Estimated by a model fitted to DFT

- monoclinic HfO2 [P21/c], S in place of one O atom beside P in place of one Hf atom: ML-predicted HSE06 (remark: shallow levels aren't counted) +7/+5 level relative to the VBM 0.58 eV
- 4H-SiC [P63mc], substitutional S on the C sublattice paired with Sn in place of one Si atom: ML-estimated HSE06 (remark: shallow levels aren't counted) +1/0 level relative to the VBM 2.59 eV
- Hf0.5Zr0.5O2 in hafnia's polar orthorhombic form, with Hf and Zr in alternate (001) planes, Ge_Hf-La_Zr complex: ML-HSE06 (remark: shallow levels aren't counted) transition level above valence band (+1/0) 0.64 eV
- wurtzite GaN, single F atom replacing N as a nearest neighbour of W at a site normally held by Ga: ML-predicted HSE06 (remark: shallow levels aren't counted) +4/+3 charge-state transition energy above the VBM 0.88 eV
- α-Al2O3 [R-3c], single F interstitial in the first coordination shell of C occupying one Al site: ML-predicted HSE06 (remark: shallow levels aren't counted) ε(+1/0) referenced to the valence band edge 1.3 eV
- cubic In2O3, nearest-neighbour pair of Hf on the In sublattice and substitutional Sc on the In site: ML-HSE06 (remark: shallow levels aren't counted) +2/+1 ionization level above the VBM 0.09 eV
- c-Si, Ag_Si-S_Si pair: estimated HSE06 (remark: shallow levels aren't counted) ε(0/-1) above the valence band maximum 0.94 eV
- α-quartz SiO2, complex of a single Na interstitial and the Sb_Si substitutional defect at nearest-neighbour separation: ML-estimated HSE06 (remark: shallow levels aren't counted) thermodynamic +2/+1 level above the valence band 3.35 eV